compound & theory & remark & result \\
\hline
interface of InAs with In₀.₁₈₇₅Al₀.₄₃₇₅Ga₀.₃₇₅Sb on InAs(001) & ML-HSE06 with spin–orbit coupling & this method failed a lab check & valence band offset (InAs relative to In₀.₁₈₇₅Al₀.₄₃₇₅Ga₀.₃₇₅Sb) -0.53 eV \\
interface of In₀.₀₆₂₅Ga₀.₉₃₇₅P₀.₉₃₇₅Sb₀.₀₆₂₅ with GaAs₀.₈₁₂₅P₀.₁₈₇₅ on GaAs(001) & ML-HSE06 with spin–orbit coupling & this method failed a lab check & valence band offset (In₀.₀₆₂₅Ga₀.₉₃₇₅P₀.₉₃₇₅Sb₀.₀₆₂₅ relative to GaAs₀.₈₁₂₅P₀.₁₈₇₅) -0.12 eV \\
interface of AlAs₀.₈₇₅Sb₀.₁₂₅ with In₀.₂₅Ga₀.₇₅As on In₀.₃₇₅Ga₀.₆₂₅As(001) & ML-HSE06 with spin–orbit coupling & this method failed a lab check & valence band offset (AlAs₀.₈₇₅Sb₀.₁₂₅ relative to In₀.₂₅Ga₀.₇₅As) -0.34 eV \\
In0.75Ga0.25As0.4375P0.5625/In0.375Al0.25Ga0.375As on In0.875Al0.125As(001) & ML-HSE06 with spin–orbit coupling & this method failed a lab check & valence band offset (In₀.₇₅Ga₀.₂₅As₀.₄₃₇₅P₀.₅₆₂₅ relative to In₀.₃₇₅Al₀.₂₅Ga₀.₃₇₅As) -0.11 eV \\